| compound | space group | functional | estimated bandgap energy [eV] |
|---|---|---|---|
| Mn4 S8 Sr1 | C2/m | ML-HSE06 hybrid DFT | 0.34 |
| Ag1 Cd1 I1 S1 Sr1 Te1 | Cmc21 | ML-HSE06 hybrid DFT | 2.22 |